Task: estimate the ML-r2SCAN result for LaAu2Sn3 (I4/mmm).
Answer: reflectance at 650 nm 61.4 %

Q: What does ML-r2SCAN give for Sr2MgAl3Rh2Au2 (P-4m2)?
A: The imaginary relative permittivity (2nk) at 633 nm is 12.7.

Task: estimate the ML-r2SCAN result for Pt2B (P21/c).
Answer: interband part of Im ε(ω) at a photon energy of 0.75 eV 32.2

Task: estimate the ML-r2SCAN result for Rb2Mg5B4N8 (P1).
Answer: electron–LO-phonon coupling constant α_e 2.17

Task: estimate the ML-r2SCAN result for CsLiCdV2O7 (Pmc21).
Answer: r2SCAN-calculated gap in the absence of spin-orbit effects 3.62 eV

Q: What does ML-r2SCAN give for La2Mg5Ga5 (Pmmm)?
A: The reflectance at 633 nm is 65.2 %.

Task: estimate the ML-r2SCAN+rVV10 with HSE06 band edges result for the YOF(0001) (R-3m)/HgCdTe2(001) (P-4m2) [zincblende (100)] heterojunction.
Answer: conduction band offset of YOF with respect to HgCdTe2 3.60 eV

Task: estimate the ML-r2SCAN result for Sr2Cu4Ga3Ge (P-4m2).
Answer: imaginary relative permittivity (2nk) at 633 nm 14.3

Task: estimate the ML-r2SCAN+rVV10 result for C16Rb6F10N2 (P21/c).
Answer: bulk modulus under hydrostatic loading 21 GPa

Task: estimate the ML-r2SCAN with HSE06 band edges result for Si on Ga's site in GaAl2P3 (Cc) (in the growth that favours it most) (remark: further charges may be stable).
Answer: formation energy (charge -1, Fermi level at VBM) 3.84 eV

Task: estimate the ML-GW (G0W0@r2SCAN) result for Ac3TaO7 (C2221).
Answer: estimated smallest direct band-gap energy E_g,dir 5.81 eV

Q: What does ML-HSEsol give for Mg3Al2Te5S (Cm)?
A: The ρ is 3.93 g cm⁻³.

Task: estimate the ML-r2SCAN result for Y3Ir2AuAl3 (P-62m).
Answer: N(E_F) with SOC 0.569 per eV per atom

Q: What does ML-r2SCAN+U give for NiB4S7 (Cmcm) (at 300 K)?
A: The Γ_4ph as a percentage of Γ_total for heat-carrying phonons is 3.08.

Q: What does ML-r2SCAN give for SrAuIn (Pnma)?
A: The spin-orbit-corrected formation energy per atom is -0.77 eV per atom.

Q: What does ML-r2SCAN give for Sc4Mg3Cu (Im-3m)?
A: The interband part of Im ε(ω) at a photon energy of 5 eV is 6.80.

Q: What does ML-r2SCAN give for PrIr3C2 (P-62c)?
A: The mean atomic volume is 14.3 Å3/atom.

Task: estimate the ML-r2SCAN shifted to the HSE06 gap + spin-orbit coupling result for CsNaPb2I6 (R3).
Answer: refractive index at 589 nm 2.76

Task: estimate the ML-r2SCAN+rVV10 with HSE06 band edges result for the WSe2(0001) (P63/mmc)/AgGaS2(110) (I-42d) heterojunction.
Answer: conduction band offset of WSe2 with respect to AgGaS2 0.45 eV

Q: What does ML-r2SCAN give for RbNiO2 (C2/m)?
A: The net magnetic moment μ is 0.000 μB per atom.

Task: estimate the ML-r2SCAN+rVV10 shifted to the HSE06 gap result for Ac2ZnCdAs2Se2 (Pnma).
Answer: optical absorption coefficient for vertical transitions at a wavelength of 589 nm 5.4 per μm

Task: estimate the ML-r2SCAN+rVV10 result for BaGeTe2 (P21/m).
Answer: elastic stiffness constant C11 49 GPa

Q: What does ML-r2SCAN give for Ca2InTaO6 (P21/c)?
A: The strongest IR peak position is 400 cm-1.

Task: estimate the ML-r2SCAN+U result for Ra5Cr5O14 (C2/m).
Answer: Debye temperature T_D 352 K

Q: What does ML-r2SCAN+rVV10 give for CsSe4(1-10) (P-1)?
A: The isotropic surface stress f (tensile positive) is 0.09 N/m.

Q: What does ML-r2SCAN give for BaHfTe2 (Pm)?
A: The net magnetic moment μ is 0.000 μB per atom.

Task: estimate the ML-r2SCAN result for ZnSr2CdSi2O8 (P-3m1).
Answer: vibrational Helmholtz energy A_vib at 200 K 58.4 meV per atom

Q: What does ML-r2SCAN give for Ca2Sr3ZnGa4 (P-4m2)?
A: The elastic stiffness constant C33 is 53 GPa.

Q: What does ML-r2SCAN+rVV10 shifted to the HSE06 gap give for NdTa2O6F (Imma)?
A: The maximum theoretical PV efficiency for a 0.5-micrometer-thick absorber (direct absorption only) is 0.0 %.

Q: What does ML-r2SCAN give for BaCo4GaNi8 (F-43m)?
A: The longitudinal sound velocity is 4.86 km s⁻¹.

Task: estimate the ML-r2SCAN result for LiTiSn2 (P63mc).
Answer: σ_abs/V for a small spherical nanoparticle in water at λ = 700–1350 nm 4.78 μm²/μm³

Task: estimate the ML-r2SCAN result for Cu4Ir5Ga2 (C2/m).
Answer: spin-orbit-corrected formation energy per atom -0.08 eV per atom